# ML estimates for known or invented materials (not first-principles results)

crystal, theory, remark, hole barrier [eV]
P63/mmc V2GaC(0001) on Cmcm SnSe(010), ML-r2SCAN+rVV10 with HSE06 band edges, this method failed a lab check, 0.53
CoS2 (100) on SrSi6N8 (100), ML-r2SCAN+rVV10 with HSE06 band edges, this method failed a lab check, 2.16
PdSi (101) on MgO (100), ML-r2SCAN+rVV10 with HSE06 band edges, this method failed a lab check, 3.51
I4/mmm TiH2(101) on I-42d CuBSe2(101), ML-r2SCAN+rVV10 with HSE06 band edges, this method failed a lab check, 0.79
Cu2SnTe3 (010) on Ag2BaGeS4 (100), ML-r2SCAN+rVV10 with HSE06 band edges, this method failed a lab check, 0.77
PtTe (0001) on RuS2 (100), ML-r2SCAN+rVV10 with HSE06 band edges, this method failed a lab check, 1.26
LaCd (110) on t-ZrO2 (100), ML-r2SCAN+rVV10 with HSE06 band edges, this method failed a lab check, 4.72
TaAs (103) on PtS2 (0001), ML-r2SCAN+rVV10 with HSE06 band edges, this method failed a lab check, 0.70
Ta3Al2C (100) on GaP (100), ML-r2SCAN+rVV10 with HSE06 band edges, this method failed a lab check, 0.86
"rock-salt NbN (100) on Bi2O2Se (103), lattice match 2", ML-r2SCAN+rVV10 with HSE06 band edges, this method failed a lab check, 1.56
"Pt2Si (100) on GaSb (111)B, lattice match 2", ML-r2SCAN+rVV10 with HSE06 band edges, this method failed a lab check, 0.06
LaPt2 (111) on ZnSnF6 (01-12), ML-r2SCAN+rVV10 with HSE06 band edges, this method failed a lab check, 6.05